# Learned estimates of DFT results for materials that may not exist (not simulated directly)

| crystal | functional | remark | result |
|---|---|---|---|
| PbTiO3/AgNbO3 on GdScO3(001) | an ML model of a dielectric-dependent hybrid + spin-orbit coupling | this method failed a lab check | valence band lineup (PbTiO3 measured from AgNbO3) 0.28 eV |
| β-(InxGa1−x)2O3 (x = 0.125)/β-Al1.25In0.5Ga0.25O3 interface on β-Al0.5In0.5GaO3(−201) | an ML model of a dielectric-dependent hybrid + spin-orbit coupling | this method failed a lab check | valence band lineup (β-In0.25Ga1.75O3 measured from β-Al1.25In0.5Ga0.25O3) 0.12 eV |